Machine-learning estimates for possibly hypothetical materials (not simulated directly):

| compound | space group | case | functional | result |
|---|---|---|---|---|
| AgAsP2Pb6Au2Se18 | C2/c, No. 15 | - | ML-r²SCAN+rVV10 shifted to the HSE06 gap | efficiency of an ideal solar cell 0.5 μm thick by direct absorption 24.2 % |
| V3Zn | Fm-3m | (100) surface | ML-DFT (r2SCAN) | tensile surface stress averaged over directions 2.02 N/m |
| Mg2Ir3Ga2 | R-3m, No. 166 | - | ML-DFT (r2SCAN) | lowest plasma frequency 3.43 eV |
| LaFe3Cr4O12 | Im-3, No. 204 | - | ML-r²SCAN+U and HSE06 | reflectance below the gap 0.164 |
| Ba2GaVO6 | R-3m | - | ML-DFT (r2SCAN) | electron mass (in the ab plane) 2.45 m_e |
| KGaNH | P3m1, No. 156 | - | ML-DFT (r2SCAN) | hole mass (in the ab plane) 1.32 m_e |
| La2PbMo2O8 | R-3m, No. 166 | - | ML-DFT (r2SCAN) | hole mass (in the ab plane) 1.77 m_e |
| Ra3MgNb2W3O18 | P-3m1, No. 164 | T = 300 K | ML-DFT (r2SCAN) | lattice thermal conductivity (c) 1.17 W/(m K) |
| RbIr2Al9 | I41/amd, No. 141 | - | ML-DFT (r2SCAN) | states at Fermi level 0.334 per eV per atom |
| Ca9Y2Sc3Al4 | Cmce, No. 64 | - | ML-DFT (r2SCAN) | reflectance (550 nm) 55.1 % |
| Ti4N | Cmce | - | ML-DFT (r2SCAN) | elastic constant (C66) 72.5 GPa |
| CaVO3 | Pnma, No. 62 | - | ML-r²SCAN+U and HSE06 | electronic polarisability 7.9 Å³ per formula unit |
| Ca3InP3 | Pnma, No. 62 | - | ML-DFT (r2SCAN) | cohesive energy 3.84 eV/atom |
| Sr2IBrF2 | P4mm | - | ML-r²SCAN + spin-orbit coupling | conduction spin splitting 0.1 meV |
| BaNiPtGa2 | P4/mmm, No. 123 | - | ML-DFT (r2SCAN) | mean interband ε2 from 800 to 2500 nm 21.1 |
| ScAuIn | Cmcm, No. 63 | - | ML-DFT (r2SCAN) | Poisson ratio 0.320 |